Surrogate-model predictions

At the surrogate HSE06 level, the $\mathrm{Re_{B}}$-$\mathrm{C_{B}}$ associate in hexagonal BN (remark: shallow levels aren't counted) shows a (-/2-) CTL below the CBM of 0.13 eV.

According to estimated HSE06, Bi on Si's site next to interstitial vanadium (V, which isn't a vacancy) in diamond cubic Si (Fd-3m) has a binding energy for $\mathrm{Bi_{Si}}$ (q = 0) + $\mathrm{vanadium_{i}}$ (q = 0) → ($\mathrm{Bi_{Si}}$-$\mathrm{vanadium_{i}}$) (q = 0) (positive if bound) of 0.55 eV.

According to surrogate HSE06, the $\mathrm{Zr_{Y}}$-$\mathrm{Li_{Y}}$ associate in cubic Y$_{2}$O$_{3}$ (Ia$\bar{3}$, no. 206) has a binding energy for E$_{F}$ at the CBM (positive if bound) of -0.06 eV.

At the ML-estimated HSE06 level, the $\mathrm{Sn_{Si}}$-$\mathrm{Cd_{Si}}$ associate in α-quartz SiO$_{2}$ (P3$_{2}$21, no. 154) shows a binding energy for $\mathrm{Cd_{Si}}$ (q = 0) + $\mathrm{Sn_{Si}}$ (q = 0) → ($\mathrm{Cd_{Si}}$-$\mathrm{Sn_{Si}}$) (q = 0) (positive if bound) of 0.52 eV.

At the estimated HSE06 level, Ca on Si's site next to S on N's site in beta-Si3N4 (P63/m) shows a binding energy for $\mathrm{Ca_{Si}}$ (q = +1) + $\mathrm{S_{N}}$ (q = +1) → ($\mathrm{Ca_{Si}}$-$\mathrm{S_{N}}$) (q = +2) (positive if bound) of 1.03 eV.

According to estimated HSE06, the $\mathrm{N_{i}}$-$\mathrm{C_{N}}$ associate in wurtzite AlN has a binding energy for $\mathrm{C_{N}}$ (q = +1) + $\mathrm{N_{i}}$ (q = +1) → ($\mathrm{C_{N}}$-$\mathrm{N_{i}}$) (q = +2) (positive if bound) of 3.13 eV.

According to ML-predicted HSE06, the $\mathrm{C_{i}}$-$\mathrm{Mg_{In}}$ associate in zinc-blende InP (F$\bar{4}$3m, no. 216) (remark: shallow levels aren't counted) has a (0/-) CTL above the VBM of 1 eV.

At the ML-estimated HSE06 level, the $\mathrm{W_{Ga}}$-$\mathrm{Re_{Ga}}$ associate in zinc-blende GaAs (remark: shallow levels aren't counted) shows a (2+/+) CTL above the VBM of 0.44 eV.

According to ML-estimated HSE06, the $\mathrm{Si_{Ce}}$-$\mathrm{Cd_{Ce}}$ associate in ceria (CeO$_{2}$) (Fm$\bar{3}$m, no. 225) has a binding energy for $\mathrm{Cd_{Ce}}$ (q = -2) + $\mathrm{Si_{Ce}}$ (q = 0) → ($\mathrm{Cd_{Ce}}$-$\mathrm{Si_{Ce}}$) (q = -2) (positive if bound) of 0.46 eV.

According to ML-HSE06, the $\mathrm{Co_{C}}$-$\mathrm{As_{Si}}$ associate in 4H-SiC (remark: shallow levels aren't counted) has a (2+/+) CTL above the VBM of 0.73 eV.

According to ML-HSE06, the $\mathrm{Te_{i}}$-$\mathrm{Cd_{i}}$ associate in zinc-blende CdTe (remark: shallow levels aren't counted) has a (2+/0) CTL above the VBM of 1.37 eV.

At the surrogate HSE06 level, the $\mathrm{Na_{Hf}}$-$\mathrm{Ba_{Hf}}$ associate in baddeleyite-type HfO$_{2}$ shows a binding energy for $\mathrm{Ba_{Hf}}$ (q = -2) + $\mathrm{Na_{Hf}}$ (q = -1) → ($\mathrm{Ba_{Hf}}$-$\mathrm{Na_{Hf}}$) (q = -3) (positive if bound) of 1.32 eV.

At the surrogate HSE06 level, the $\mathrm{H_{i}}$-$\mathrm{Ge_{Zn}}$ associate in wurtzite ZnO shows a binding energy for E$_{F}$ at the CBM (positive if bound) of 0.57 eV.

At the ML-predicted HSE06 level, the $\mathrm{Si_{In}}$-$\mathrm{C_{In}}$ associate in CuAu-I ordered In$_{0.5}$Ga$_{0.5}$As (P$\bar{4}$m2, no. 115) (ordered alloy structure) shows a binding energy for neutral defects (positive if bound) of -0.16 eV.

At the estimated r²SCAN level, diffusion of Ca-site Ge via Ca vacancies in fluorite-type CaF$_{2}$ (net charge 0) shows a migration barrier of 2.03 eV.

At the ML-predicted HSE06 level, Lu on Mg's site next to interstitial vanadium (V, which isn't a vacancy) in MgO (Fm-3m) (remark: shallow levels aren't counted) shows a (0/-) CTL above the VBM of 6.28 eV.

At the surrogate HSE06 level, the $\mathrm{v_{Sn}}$-$\mathrm{Cl_{O}}$ associate in romarchite (SnO) shows a binding energy for neutral defects (positive if bound) of 1.94 eV.

At the ML-predicted HSE06 level, the $\mathrm{Mg_{W}}$-$\mathrm{B_{W}}$ associate in 2H-WSe$_{2}$ shows a binding energy for $\mathrm{B_{W}}$ (q = 0) + $\mathrm{Mg_{W}}$ (q = 0) → ($\mathrm{B_{W}}$-$\mathrm{Mg_{W}}$) (q = 0) (positive if bound) of 1.07 eV.

According to ML-predicted HSE06, In on W's site next to interstitial Li in 2H-WS2 (P63/mmc) has a binding energy for $\mathrm{In_{W}}$ (q = -2) + $\mathrm{Li_{i}}$ (q = +1) → ($\mathrm{In_{W}}$-$\mathrm{Li_{i}}$) (q = -1) (positive if bound) of 0.92 eV.

According to estimated HSE06, Ge migration by the interstitial mechanism in AlAs (F-43m) (zinc-blende, charge 0) has a migration barrier of 0.97 eV.

At the ML-predicted HSE06 level, N on O's site next to a vacancy of Ti in tetragonal SrTiO3 (I4/mcm) (remark: shallow levels aren't counted) shows a (5+/3+) CTL below the CBM of 2.54 eV.

At the ML-estimated HSE06 level, the $\mathrm{Mg_{Zr}}$-$\mathrm{In_{Zr}}$ associate in baddeleyite (ZrO$_{2}$) (remark: shallow levels aren't counted) shows a (2+/+) CTL above the VBM of 0.27 eV.

According to estimated HSE06, the $\mathrm{O_{i}}$-$\mathrm{Na_{La}}$ associate in A-type La$_{2}$O$_{3}$ has a binding energy for $\mathrm{Na_{La}}$ (q = 0) + $\mathrm{O_{i}}$ (q = +1) → ($\mathrm{Na_{La}}$-$\mathrm{O_{i}}$) (q = +1) (positive if bound) of 1.16 eV.

At the ML-predicted HSE06 level, the $\mathrm{Ta_{In}}$-$\mathrm{Si_{O}}$ associate in ZnGaInO$_{4}$ (P2/m, no. 10) (ordered alloy structure) (remark: shallow levels aren't counted) shows a (4+/2+) CTL below the CBM of 1.76 eV.